* rock salt-structured SrO (110)–Sc (0001) interface: ML-r2SCAN+rVV10 with HSE06 band edges n-type SBH 0.5 eV
* rhombohedral trifluoride-structured AlF₃ (112̄0)–K (110) interface: ML-r2SCAN+rVV10 with HSE06 band edges n-type SBH 1.2 eV
* olivine-structured Mg₂SiO₄ (100)–V (110) interface: ML-r2SCAN+rVV10 with HSE06 band edges n-type SBH 2.3 eV
* β-YF3-structured YF₃ (010)–Ir (111) interface: ML-r2SCAN+rVV10 with HSE06 band edges n-type SBH 4.5 eV
* antifluorite-structured Li₂O (111)–Pb (111) interface: ML-r2SCAN+rVV10 with HSE06 band edges n-type SBH 5.0 eV
* ZrO2-ended cubic perovskite-structured BaZrO₃ (001)–Sb (0001) interface: ML-r2SCAN+rVV10 with HSE06 band edges n-type SBH 2.7 eV
* ilmenite-structured ZnTiO₃ (101̄4)–CoAl (110) interface: ML-r2SCAN+rVV10 with HSE06 band edges n-type SBH 1.2 eV
* zircon-structured ZrSiO₄ (101)–Tl (0001) interface: ML-r2SCAN+rVV10 with HSE06 band edges n-type SBH 2.7 eV
* B-type pentoxide-structured Ta₂O₅ (110)–Os (0001) interface: ML-r2SCAN+rVV10 with HSE06 band edges n-type SBH 1.9 eV
* wolframite-structured ZnWO₄ (010)–Fe (110) interface: ML-r2SCAN+rVV10 with HSE06 band edges n-type SBH 0.4 eV
* olivine-structured BeAl₂O₄ (101)–Ag (001) interface: ML-r2SCAN+rVV10 with HSE06 band edges n-type SBH 4.7 eV
* Si-ended X1 oxyorthosilicate-structured La₂SiO₅ (010)–Pt (001) interface: ML-r2SCAN+rVV10 with HSE06 band edges n-type SBH 3.1 eV
* rock salt-structured LiF (001)–Pd (001) interface: ML-r2SCAN+rVV10 with HSE06 band edges n-type SBH 6.5 eV
* wurtzite-structured BeO (112̄0)–NiAl (110) interface: ML-r2SCAN+rVV10 with HSE06 band edges n-type SBH 5.0 eV
* Sr-ended orthorhombic perovskite-structured SrHfO₃ (101)–Rh (111) interface: ML-r2SCAN+rVV10 with HSE06 band edges n-type SBH 2.9 eV
* calcite-structured MgCO₃ (101̄4)–RuAl (110) interface: ML-r2SCAN+rVV10 with HSE06 band edges n-type SBH 2.7 eV
* fluorite-structured CaF₂ (111)–Os (0001) interface: ML-r2SCAN+rVV10 with HSE06 band edges n-type SBH 4.1 eV
* fluorite-structured CaF₂ (111)–La (001) interface: ML-r2SCAN+rVV10 with HSE06 band edges n-type SBH 1.9 eV
* GeO₂ (101) (rutile type)–In (101) interface: ML-r2SCAN+rVV10 with HSE06 band edges n-type SBH 0.5 eV
* orthorhombic perovskite-structured SrSnO₃ (001)–Cu₃Au (111) interface: ML-r2SCAN+rVV10 with HSE06 band edges n-type SBH 0.5 eV
* berlinite-structured AlPO₄ (101̄2)–TiAl (101) interface: ML-r2SCAN+rVV10 with HSE06 band edges n-type SBH 2.6 eV
* monoclinic tungsten trioxide-structured WO₃ (001)–Mo (110) interface: ML-r2SCAN+rVV10 with HSE06 band edges n-type SBH 0.1 eV
* bixbyite-structured Sc₂O₃ (110)–RuAl (110) interface: ML-r2SCAN+rVV10 with HSE06 band edges n-type SBH 2.2 eV
* Bi(0001) on SnO2(110) (rutile structure): ML-r2SCAN+rVV10 with HSE06 band edges n-type SBH -0.5 eV
* berlinite-structured GaPO₄ (011̄2)–NiAl (110) interface: ML-r2SCAN+rVV10 with HSE06 band edges n-type SBH 2.3 eV
* Si-ended X1 oxyorthosilicate-structured La₂SiO₅ (010)–Na (110) interface: ML-r2SCAN+rVV10 with HSE06 band edges n-type SBH 1.1 eV
* fluorite-structured PbF₂ (111)–Nb (110) interface: ML-r2SCAN+rVV10 with HSE06 band edges n-type SBH 2.2 eV
* monoclinic tungsten trioxide-structured WO₃ (001)–Ta (110) interface: ML-r2SCAN+rVV10 with HSE06 band edges n-type SBH 0.0 eV
* scheelite-structured PbWO₄ (001)–Rh (111) interface: ML-r2SCAN+rVV10 with HSE06 band edges n-type SBH 1.8 eV
* In(101) on LiCl(001) (rock salt structure): ML-r2SCAN+rVV10 with HSE06 band edges n-type SBH 3.6 eV
* thortveitite-structured Sc₂Si₂O₇ (110)–CuPd (110) interface: ML-r2SCAN+rVV10 with HSE06 band edges n-type SBH 2.3 eV
* orthorhombic perovskite-structured NaTaO₃ (010)–Ru (0001) interface: ML-r2SCAN+rVV10 with HSE06 band edges n-type SBH 0.5 eV